Crystal & Space group & Method & Formation energy per atom [eV atom⁻¹] \\
\hline
Ti$_6$CuNi$_2$Pt$_3$ & Pmma & ML-r2SCAN & -0.6 \\
Rb2SrBeH6 & C2/m & ML-r2SCAN & -0.4 \\